Estimates for ideal, clean interfaces

TiN(001) bonded to scheelite-structured CaWO4(112) | ML-estimated r2SCAN+rVV10 (remark: this method failed a lab check: a work of adhesion's change between two substrates) | work of separation 0.8 J/m²
zinc-blende BeTe(110) with a perovskite YScO3(100) overlayer | ML-estimated r2SCAN+rVV10 | work of separation 1.7 J/m²
hexagonal LaSeF(10-14) with a cubic NiAl(110) overlayer | ML-estimated r2SCAN+rVV10 (remark: this method failed a lab check: work of separation) | work of separation 1.1 J/m²
monoclinic InTaO4(110) with a TaN(10-11) [P-62m] overlayer | ML-estimated r2SCAN+rVV10 (remark: this method failed a lab check: work of separation) | work of separation 2.2 J/m²
trigonal Ti6O(0001) with a tetragonal Ni3P(110) overlayer | ML-estimated r2SCAN+rVV10 | work of separation 4.4 J/m²
Fm-3m Rh(111) on R-3m B13C2(0001) | ML-estimated r2SCAN+rVV10 | work of separation 4.7 J/m²
orthorhombic Mo2C(111) with a trigonal Ta2C(01-11) overlayer | ML-estimated r2SCAN+rVV10 | work of separation 4.2 J/m²
Fd-3m PrPt2(100) on R-3m Ba2NF(10-14) | ML-estimated r2SCAN+rVV10 (remark: this method failed a lab check: work of separation) | work of separation 1.8 J/m²
Fm-3m YP(100) on P6422 TaSi2(0001) | ML-estimated r2SCAN+rVV10 | work of separation 2.3 J/m²
cubic BaF2(110) with a cubic ThN(100) overlayer | ML-estimated r2SCAN+rVV10 (remark: this method failed a lab check: work of separation) | work of separation 0.7 J/m²
rhombohedral SbI3(0001) with a hcp Er(0001) overlayer | ML-estimated r2SCAN+rVV10 (remark: this method failed a lab check: work of separation) | work of separation 2.1 J/m²
spinel Co3O4(110) with an orthorhombic LaScO3(100) overlayer | ML-estimated r2SCAN+rVV10 | work of separation 2.6 J/m²
cubic TmAu(111) with a fluorite-type NiSi2(111) overlayer | ML-estimated r2SCAN+rVV10 | work of separation 2.7 J/m²
P63/mmc ZrNi3(10-10) on P63/mmc Ru(10-10) | ML-estimated r2SCAN+rVV10 | work of separation 5.8 J/m²
TiSi2(010) [Cmcm] with a CsCl-type TbZn(111) overlayer | ML-estimated r2SCAN+rVV10 | work of separation 3 J/m²
Pbcn Mo2C(111) on Im-3m W(100) | ML-estimated r2SCAN+rVV10 | work of separation 5.9 J/m²